# Output of a DFT surrogate (not first-principles results)

According to ML-DFT-r2SCAN, a dilute Ir solute in Zr [P63/mmc] has a heat of solution from its element of -0.59 eV.
At the ML-DFT-r2SCAN level, LiMg4RhF12 [I41md] shows a hole mass of 25.6 m_e.
According to ML-DFT-r2SCAN, amorphous SiO₂/HfO₂ with a mixed-oxide dipole layer (50% B, 50% Bi) (remark: a learned potential made the glass; this method failed a lab check; the HfO2 is largely crystalline) has a threshold shift of -0.603 V.
At the ML-r2SCAN+rVV10 level, trigonal As₆BiK₃Se₁₂ [P3̄] shows a shear modulus of 10.5 GPa.